GaP0.4375Sb0.5625/In0.3125Al0.6875As0.125P0.875 on GaAs(001); ML-HSE06 + spin-orbit coupling (remark: this method failed a lab check); hole barrier from the first layer into the second: 1.3 eV
LuB2 on Ge(111); ML-r2SCAN with HSE06 band edges (remark: this method failed a lab check); electron barrier: 0.4 eV
orthorhombic MnO4Sr3 in Cmmm, No. 65; ML-r2SCAN; predicted band gap: 2.4 eV
monoclinic BeHgTe2 in Cm, No. 8; ML-r2SCAN and r2SCAN+rVV10; static dielectric constant: 14